Estimates, from a fitted model

# ML-estimated electronic dielectric constant; ML-estimated formation enthalpy [eV per atom]; ML-estimated band gap [eV]; ML-estimated Hill shear modulus [GPa]
Cd0.91Zn0.09O: 5.1 -1.4 2.59 47
BaCu3Ti4O12: 6.2 -2.6 1.77 100
LiTiNbO5: 4.62 -3.0 3.38 59
RbC2I9: 4.65 0.06 2.23 4.2
CdI: 5.9 -0.51 2.48 9
Ca3Nb2NiO9: 4.48 -3.0 3.16 77
Bi2Sb4Te3Se6: 31.7 -0.25 0.24 19
Fe2GeSe4: 10.8 -0.38 0.58 21
Ca2CrO5: 3.76 -2.7 2.06 28
Al0.84Ga0.16N: 4.28 -1.5 5.43 120
CdCu2GeSe3S: 8.3 -0.43 1.50 24
CsTaGeO5: 3.49 -2.5 4.22 48
Ca3Cu0.27Pb0.73N: 11.3 -0.9 0.74 46
ZrPCl: 7.2 -1.7 1.40 23
BrCl: 4.34 -0.12 2.50 4.6
Al0.9In0.1N (P6_3mc): 4.34 -1.5 4.95 120
Gd2W4O15: 3.79 -2.6 4.19 35
SiV4Se8: 12.0 -0.8 0.36 33
EuFeS3: 10.3 -1.3 0.82 32
SmV2BrO9: 4.16 -2.1 2.73 27
Gd2ZnO4: 4.02 -3.2 4.64 54
LaYbBr6: 3.75 -2.2 3.42 13
ScAgBF7: 1.96 -3.1 5.63 12
Br0.8Cl0.2K: 2.32 -2.1 7.20 8